These calculated values have been blurred a little, so none is exact

At the approximate HSE level, a defect pair of yttrium incorporated on the tin sublattice and fluorine incorporated on the oxygen sublattice in romarchite (SnO) (remark: F_O–Y_Sn(+2) has rearranged away from the named sites) shows an E_b for Fermi level at the valence band maximum (isolated defects minus complex) of 0.22 eV. At the approximate HSE level, N on O's site next to Sr on Zr's site in monoclinic ZrO2 in P21/c shows a (3+/2+) CTL above the VBM of 1.76 eV. According to approximate HSE, potassium hopping between interstitial positions in bixbyite In2O3 (+1 charge state) has a 3D migration barrier of 1.7 eV. At the approximate HSE level, a defect pair of magnesium incorporated on the silicon sublattice and magnesium incorporated on the silicon sublattice in 4H-SiC (remark: Mg_Si–Mg_Si(-4) may not be converged; Mg_Si–Mg_Si can rearrange into a lower defect) shows an E_b for (Mg_Si-Mg_Si)^4- from Mg_Si^2- + Mg_Si^2- (isolated defects minus complex) of -1.7 eV.